ML-r2SCAN+rVV10 predicts that ordered Al0.5Ga1.5CrCu3Te6 (space group C2/m) (remark: without LO-TO splitting) has a top optical phonon of 281 cm⁻¹.
ML-r2SCAN+rVV10 predicts that Ra3CdPtAu6S9 (space group P-1) has a mean linear thermal expansion at 300 K of 10.8 ppm/K.